Machine-learning estimates (not calculations)

GaAs0.8125P0.1875/In0.375Ga0.625As0.25P0.75 on GaAs(001) | ML-HSE06 + spin-orbit coupling (remark: this method failed a lab check) | hole barrier from the first layer into the second 0.24 eV